Neural-network predictions for real and hypothetical materials:

Calculations on a-Y2O3–ZrO2–TiO2 (52.7 mol% Y2O3, 30.5 mol% ZrO2, 16.8 mol% TiO2) with ML-r2SCAN+rVV10 (remark: a learned potential made the glass) yield a Young modulus of 121 GPa. Calculations on the (102) surface of WMnP2 (P21/m) with ML-r2SCAN meta-GGA yield an electron work function of 4.80 eV. With an ML model of a learned potential, we obtain for amorphous Ta75Sr16Be9 oxide a mass density of 6.09 g cm⁻³. With ML-r2SCAN+rVV10, we obtain for VNb3F18 (vanadium niobium fluoride) (R-3, #148) a shear modulus of elasticity of 17.1 GPa. Calculations on the Ba3Co2Si9B (12-30) surface (P63/m, #176) with ML-r2SCAN meta-GGA yield a γ_surf of 0.87 J m-2. Calculations on SrSe2 (C2/c) with ML-r2SCAN+rVV10 (remark: without LO-TO splitting) yield a maximum zone-center phonon frequency (no LO-TO splitting) of 210 1/cm. With ML-r2SCAN meta-GGA, we obtain for the (100) surface of Nb2Ir2GaSb (niobium iridium gallium antimonide) (P-1, #2) (from the bulk band edges) an E_vac − E_VBM of 4.61 eV. With ML-HSE06 hybrid DFT, we obtain for germanium carbide (C2/m, #12) an estimated band gap of 0.63 eV. Calculations on the potassium niobate/La0.5Bi0.5Al0.25In0.75O3 heterojunction on LaScO3(001) with an ML model of a dielectric-dependent hybrid with spin–orbit coupling (remark: this method failed a lab check) yield an Ec(La0.5Bi0.5Al0.25In0.75O3) - Ec(KNbO3) of 1.65 eV. Calculations on Ce(AsO4)F (Pnma, #62) with ML-r2SCAN meta-GGA yield an ε_inf of 4.23. With ML-r2SCAN meta-GGA, we obtain for the amorphous zirconia–Mo3Os interface (remark: a learned potential made the glass; this method failed a lab check) an EWF of 4.09 eV. Calculations on the Ga0.4375In0.5625As/Zn0.75Mg0.25S0.4375Te0.5625 heterojunction on InP(001) with ML-HSE06 with spin–orbit coupling (remark: this method failed a lab check) yield an Ec(Zn0.75Mg0.25S0.4375Te0.5625) - Ec(In0.5625Ga0.4375As) of 1.03 eV. Calculations on Si at infinite dilution in carbon (P63/mmc, #194) with ML-r2SCAN+rVV10 yield a solution energy relative to the elemental solute of 4.62 eV. With ML-r2SCAN+rVV10, we obtain for a neutral S vacancy in AgZnGaS3 (Cm) (S-rich) a defect formation energy of 2.15 eV. With ML-r2SCAN meta-GGA, we obtain for AgTeO2(NO3) (Pbcn, #60) an estimated band gap of 2.46 eV. With ML-r2SCAN+rVV10 with HSE06 band edges, we obtain for the orthorhombic BaAu2P4(001)/cubic copper(I) chloride (110) heterojunction an Ev(BaAu2P4) - Ev(CuCl) of 0.46 eV. With ML-r2SCAN+rVV10, we obtain for a-HfO2-La2O3-Al2O3 (molar ratio 88.3:6.7:5) (remark: a learned potential made the glass) a mass density of 8.63 g cm⁻³. With ML-DD-RSH-CAM, we obtain for C vacancy in MgGa2C2 (P-3m1) (remark: further charges may be stable) a (+/0) level relative to the valence band maximum of 1.33 eV. Calculations on Ca2LaCu4NiAs4 (Cm, #8) with ML-r2SCAN+rVV10 yield a ΔEf of -0.79 eV atom⁻¹. Calculations on a magnesium dopant on a gallium site in GaAl3O6 (gallium aluminum oxide) (P-1, #2) with ML-r2SCAN with HSE06 band edges (remark: further charges may be stable) yield a (0/-) level relative to the valence band maximum of 1.69 eV. With ML-r2SCAN with HSE06 band edges, we obtain for a scandium monovacancy in ScNiBi intermetallic (F-43m, #216) (remark: further charges may be stable) a (0/-) level relative to the valence band maximum of 0.03 eV. Calculations on HfW2O8 (C2/c) with ML-r2SCAN meta-GGA yield an estimated band gap of 3.87 eV. Calculations on YCo2Ga3 (P6/mmm) with ML-r2SCAN meta-GGA yield a plasma frequency ωp of 2.18 eV. Calculations on the (100) surface of NiCoSe4 (nickel cobalt selenide) (Pnma, #62) with ML-r2SCAN meta-GGA yield a γ_surf of 0.54 J m-2.